Surrogate-model predictions

Formula, Symmetry, Case, Method, Remark, Result
monoclinic Ga2O3, -, interstitial Ga atom next to Ti at a site normally held by Ga, ML-HSE06, shallow levels aren't counted, CBM-referenced depth of ε(+3/+1) 0.55 eV
zinc-blende GaAs, -, Mo on Ga's site next to Sn on Ga's site, ML-HSE06, shallow levels aren't counted, transition level below conduction band (+2/+1) 0.83 eV
hexagonal La2O3, -, iron atom occupying a lanthanum site beside substitutional iron on the lanthanum sublattice, ML-predicted HSE06, shallow levels aren't counted, depth of the -4/-6 level below the CBM 0.18 eV
MgO, Fm-3m, nearest-neighbor pair of Nb replacing a Mg atom and Ga in place of one O atom, surrogate HSE06, shallow levels aren't counted, transition level below conduction band (+6/+4) 4.99 eV
monoclinic ZrO2, P21/c, "In on Zr's site next to interstitial vanadium (V, which isn't a vacancy)", ML-predicted HSE06, shallow levels aren't counted, (-2/-3) thermodynamic transition level below the conduction band edge 0.05 eV
theta-Al2O3, C2/m, Re_Al-H_i pair, ML-predicted HSE06, shallow levels aren't counted, ε(+2/+1) measured down from the conduction band edge 3.84 eV
4H-silicon carbide, P63mc, vanadium at the carbon position paired with cobalt in an interstitial position, ML-HSE06, shallow levels aren't counted, E_CBM - E(−1/0) 0.18 eV
HfZrO4, Pc, "first-neighbour pair formed by the K interstitial and C at a site normally held by O, an ordered alloy", ML-estimated HSE06, shallow levels aren't counted, CBM-referenced depth of ε(-1/-3) 0.04 eV